Estimates for ideal, clean interfaces

Calculations on I-4 Cu2ZnSnS4(100) on I41/a SrMoO4(001) with surrogate r2SCAN+rVV10 yield an ideal work of separation (W_sep) of 0.45 J m-2.
With surrogate r2SCAN+rVV10, we obtain for P6422 TaSi2(10-10) on P63/mmc Ta2GaC(0001) an ideal work of separation (W_sep) of 4.27 J m-2.
Calculations on orthorhombic BaGeO₃ (001) with a hexagonal TaSi₂ (0001) overlayer with surrogate r2SCAN+rVV10 (remark: this method failed a lab check: work of separation) yield an ideal work of separation (W_sep) of 0.99 J m-2.
With surrogate r2SCAN+rVV10, we obtain for cubic InP (110) with a cubic K₂SnCl₆ (100) overlayer an ideal work of separation (W_sep) of 0.27 J m-2.
With surrogate r2SCAN+rVV10, we obtain for hexagonal Tb (101̄0) with an AuCu3-type TmIn₃ (111) overlayer an ideal work of separation (W_sep) of 2.28 J m-2.
Calculations on rhombohedral CuInO₂ (011̄2) with a TaN (112̄0) [P6̄m2] overlayer with surrogate r2SCAN+rVV10 (remark: this method failed a lab check: work of separation) yield an ideal work of separation (W_sep) of 2.1 J m-2.
Calculations on cubic HfC (100) with a monoclinic NbSe₃ (001) overlayer with surrogate r2SCAN+rVV10 yield an ideal work of separation (W_sep) of 0.79 J m-2.
With surrogate r2SCAN+rVV10, we obtain for orthorhombic Rb₂PtS₂ (011) with a rhombohedral KNdTe₂ (101̄1) overlayer an ideal work of separation (W_sep) of 0.33 J m-2.
Calculations on hexagonal VB₂ (101̄1) with a tetragonal V₃B₂ (110) overlayer with surrogate r2SCAN+rVV10 yield an ideal work of separation (W_sep) of 5.67 J m-2.
Calculations on I4/mmm Y2BiO2(001) on Fm-3m NaBr(110) with surrogate r2SCAN+rVV10 (remark: this method failed a lab check: work of separation) yield an ideal work of separation (W_sep) of 0.67 J m-2.
Calculations on I41md NbP(101) on Fm-3m Pt(100) with surrogate r2SCAN+rVV10 yield an ideal work of separation (W_sep) of 4.74 J m-2.
Calculations on antifluorite Rh₂P (111) with an orthorhombic TiSi (110) overlayer with surrogate r2SCAN+rVV10 yield an ideal work of separation (W_sep) of 2.75 J m-2.
With surrogate r2SCAN+rVV10, we obtain for cubic GaAs (110) with a tetragonal Si₃Ge (110) [diamond structure (100)] overlayer an ideal work of separation (W_sep) of 1.39 J m-2.
With surrogate r2SCAN+rVV10, we obtain for half-Heusler TmNiSb (110) with a cubic TiPtGe (110) overlayer an ideal work of separation (W_sep) of 3.48 J m-2.
Calculations on NiAs-type RhTe (101̄0) with a hexagonal AlB₂ (0001) overlayer with surrogate r2SCAN+rVV10 yield an ideal work of separation (W_sep) of 2.24 J m-2.
Calculations on α-B₆O (101̄1) with an orthorhombic Ni₃B (010) overlayer with surrogate r2SCAN+rVV10 (remark: this method failed a lab check: work of separation) yield an ideal work of separation (W_sep) of 4.1 J m-2.
Calculations on Fm-3m NaH(100) on P42/mnm MgSb2O6(001) with surrogate r2SCAN+rVV10 yield an ideal work of separation (W_sep) of 1.33 J m-2.
With surrogate r2SCAN+rVV10, we obtain for rhombohedral Al₆Ge₅ (101̄1) with a MAX-phase Ti₂GaN (0001) overlayer (remark: this method failed a lab check: work of separation) an ideal work of separation (W_sep) of 3.8 J m-2.
With surrogate r2SCAN+rVV10, we obtain for cubic SrPd₂ (111) with an orthorhombic Cu₂SnTe₃ (121) overlayer an ideal work of separation (W_sep) of 2.09 J m-2.
Calculations on P42/mnm CrO2(100) on Fd-3m Si(100) with surrogate r2SCAN+rVV10 (remark: this method failed a lab check: work of separation) yield an ideal work of separation (W_sep) of 2.92 J m-2.
With surrogate r2SCAN+rVV10, we obtain for cubic PrN (100) with a cubic AlSb (110) overlayer an ideal work of separation (W_sep) of 0.84 J m-2.
With surrogate r2SCAN+rVV10, we obtain for P6/mmm BaAg5(11-21) on Fm-3m LaN(100) (remark: this method failed a lab check: work of separation) an ideal work of separation (W_sep) of 1.09 J m-2.
Calculations on trigonal SrMg₂Sb₂ (101̄1) with a rhombohedral LaCuO₃ (101̄4) overlayer with surrogate r2SCAN+rVV10 (remark: this method failed a lab check: work of separation) yield an ideal work of separation (W_sep) of 1.64 J m-2.
With surrogate r2SCAN+rVV10, we obtain for rhombohedral KPrO₂ (0001) with a tetragonal LaOF (101) overlayer an ideal work of separation (W_sep) of 0.33 J m-2.